Rough figures, taken from calculations and perturbed at random

Compound, Space group, Case, Functional, Remark, Result
ZnTe, F-43m, "Be migration by the interstitial mechanism, zinc-blende, charge +2", approximate r²SCAN, -, barrier to long-range migration in three dimensions 0.89 eV
InP, -, "migration of the Y_In–V_In pair, q = -3", approximate r²SCAN, -, barrier to long-range migration in three dimensions 1.94 eV
Cu2O, Pn-3m, "Cl migration by the interstitial mechanism, cuprite, charge -1", approximate r²SCAN, "The lowest form's or the saddle's largest moves, in the smaller cell and then in HSE06, add up to over 0.8 Å, so HSE06's value is less sure", barrier to long-range migration in three dimensions 0.21 eV
W, -, migration of the Co_W–V_W pair, approximate r²SCAN, -, barrier to long-range migration in three dimensions 2.09 eV
ordered crystalline InGaZnO4, "P2/m, #10", "interstitial He diffusion, q = 0", approximate HSE06, -, migration energy (Em) parallel to [0 1 0] 0.43 eV
ZrO2, P21/c, "Mg migration by the interstitial mechanism, monoclinic, charge +2", approximate r²SCAN, -, barrier to long-range migration in three dimensions 2.76 eV
rutile TiO2, "P42/mnm, #136", "interstitial Au diffusion, q = +1", approximate r²SCAN, -, migration energy (Em) parallel to [0 0 1] 0.64 eV
zinc-blende BN, "F-43m, #216", "interstitial Hf diffusion, q = +4", approximate r²SCAN, -, barrier to long-range migration in three dimensions 4.11 eV
hexagonal La2O3, "P-3m1, #164", "interstitial Ti diffusion, q = +4", approximate r²SCAN, "The lowest form's or the saddle's largest moves, in the smaller cell and then in HSE06, add up to over 0.8 Å, so HSE06's value is less sure", migration barrier in the (0 0 1) plane 1.29 eV
AlN, -, "interstitial H diffusion, q = -1", approximate r²SCAN, -, migration energy (Em) parallel to [0 0 1] 2.43 eV
Si, -, "interstitial H diffusion, q = +1", approximate r²SCAN, -, barrier to long-range migration in three dimensions 0.42 eV
GaN, -, "interstitial Co diffusion, q = +2, unpaired electrons: 3", approximate HSE06, -, migration barrier in the (0 0 1) plane 1.25 eV
rutile GeO2, "P42/mnm, #136", "interstitial Ca diffusion, q = +2", approximate r²SCAN, -, migration energy (Em) parallel to [0 0 1] 0.21 eV
SiGe, F-43m, "C migration by the interstitial mechanism, ordered zinc-blende, charge 0", approximate r²SCAN, -, barrier to long-range migration in three dimensions 1.07 eV
zinc-blende ZnS, "F-43m, #216", "migration of the Ti_Zn–V_Zn pair, q = 0", approximate HSE06, -, barrier to long-range migration in three dimensions 1.44 eV
bulk 2H-WSe2, "P63/mmc, #194", "interstitial Ge diffusion, q = +2", approximate HSE06, "r2SCAN's barrier changed by -0.14 eV from the smaller supercell to the larger, so it may not be converged in the cell's size", migration barrier in the (0 0 1) plane 1.31 eV
MgO, -, "migration of the Ni_Mg–V_Mg pair, q = -2, unpaired electrons: 2", approximate r²SCAN, -, barrier to long-range migration in three dimensions 2.51 eV
Y2O3, Ia-3, "B migration by the vacancy mechanism, bixbyite, on Y's site, paired with a vacancy of Y, charge -3", approximate HSE06, -, barrier to long-range migration in three dimensions 2.79 eV
wurtzite BeO, "P63mc, #186", "interstitial Ta diffusion, q = +5", approximate r²SCAN, "r2SCAN's barrier changed by +0.32 eV from the smaller supercell to the larger, so it may not be converged in the cell's size; In r2SCAN another form that isn't compact lies up to 0.2 eV below the one that the barrier counts from", migration barrier in the (0 0 1) plane 2.51 eV
MoS2, P63/mmc, "Si migration by the interstitial mechanism, bulk 2H, charge +2", approximate HSE06, -, migration barrier in the (0 0 1) plane 1.42 eV
SnO2, P42/mnm, "Mo migration by the interstitial mechanism, rutile, charge +3, unpaired electrons: 3", approximate HSE06, "At the lowest form or the saddle a carrier is only weakly bound, and spreads over much of the supercell; If the spin changes on the way, to 1 unpaired electrons, the barrier in r2SCAN could be as low as 1.38 eV; If the spin changes on the way, to 1 unpaired electrons, the barrier in HSE06 could be as low as 1.51 eV", migration energy (Em) parallel to [1 0 0] 2.21 eV
3C-SiC, "F-43m, #216", "interstitial Mg diffusion, q = +2", approximate r²SCAN, -, barrier to long-range migration in three dimensions 2.55 eV
garnet Y3Al5O12, "Ia-3d, #230", "interstitial N diffusion, q = +3", approximate HSE06, -, barrier to long-range migration in three dimensions 1.5 eV
θ-Al2O3, "C2/m, #12", "migration of the La_Al–V_Al pair, q = -3", approximate r²SCAN, The r2SCAN search in the smaller supercell gave a path whose top lies 0.3 eV above this path's highest saddle in that same cell, migration energy (Em) parallel to [0 1 0] 2.73 eV
monoclinic HfO2, "P21/c, #14", "interstitial Sn diffusion, q = 0", approximate HSE06, -, migration energy (Em) parallel to [1 0 1] 1.92 eV
rhombohedral LaAlO3, "R-3c, #167", "interstitial Pt diffusion, q = +2", approximate HSE06, -, barrier to long-range migration in three dimensions 3.85 eV
GaSb, -, "interstitial N diffusion, q = 0, unpaired electrons: 1", approximate HSE06, "The search reached its limit of time before it had tried every likely hop, so a lower path is likelier than usual; The final single points moved r2SCAN's barrier by +0.23 eV, so it depends on the k-points, or on which electronic state a run finds", barrier to long-range migration in three dimensions 0.52 eV
SrTiO3, I4/mcm, "vanadium migration by the interstitial mechanism, tetragonal, charge +5", approximate r²SCAN, -, barrier to long-range migration in three dimensions 2.47 eV
AlAs, F-43m, "La migration by the vacancy mechanism, zinc-blende, on Al's site, paired with a vacancy of Al, charge -3", approximate r²SCAN, -, barrier to long-range migration in three dimensions 2.58 eV
hcp Co, "P63/mmc, #194", migration of the Ru_Co–V_Co pair, approximate r²SCAN, -, barrier to long-range migration in three dimensions 0.94 eV
ordered ferroelectric HfZrO4, "Pc, #7", "interstitial Zn diffusion, q = +2", approximate HSE06, -, migration energy (Em) parallel to [1 0 0] 1.65 eV
zircon-type ZrSiO4, "I41/amd, #141", "interstitial Pd diffusion, q = +2", approximate HSE06, -, migration energy (Em) parallel to [0 0 1] 0.91 eV